A fitted model's guesses for possibly hypothetical materials

- CrGeMoO6 (P42nm): ML-r2SCAN formation energy per atom -2.1 eV atom⁻¹